Nominal ML-estimated electron effective mass of BaGa₂Te₄: 0.347 m₀